Estimates for ideal, clean interfaces

According to ML-estimated r2SCAN+rVV10, Ag (111) on ZrSi (111) (FeB structure) (remark: this method has passed no lab check, and failed one on pairs that react) has an interface separation energy of 2.21 J m-2.
According to ML-estimated r2SCAN+rVV10, TiAl (101) on B-ended Ta₂B (001) (CuAl2 structure) (remark: this method has passed no lab check, and failed one on pairs that react) has an interface separation energy of 4.39 J m-2.
According to ML-estimated r2SCAN+rVV10, Fm3̄m LaSb (100) on top of Fm3̄m Ni (110) has a work of separation per unit area of 2.5 J m-2.
At the ML-estimated r2SCAN+rVV10 level, Fm3̄m PtIn₂ (110) on top of Fm3̄m NiSi₂ (110) shows a work of separation per unit area of 2.01 J m-2.
According to ML-estimated r2SCAN+rVV10, Pm3̄m TbZn (100) on top of Fm3̄m Al (100) has a work of separation per unit area of 2.48 J m-2.
According to ML-estimated r2SCAN+rVV10, I4/mmm Pt2Si(100) on Cmc21 BaZnF4(010) (remark: this method failed a lab check: work of separation) has a work of separation per unit area of 0.47 J m-2.
According to ML-estimated r2SCAN+rVV10, I4/mcm Ta₂Si (211) on top of P4₂/mnm RuO₂ (100) has a work of separation per unit area of 4.75 J m-2.
According to ML-estimated r2SCAN+rVV10, Fd-3m TiW(110) [bcc (110)] on Pm-3m AuZn(110) has a work of separation per unit area of 3.9 J m-2.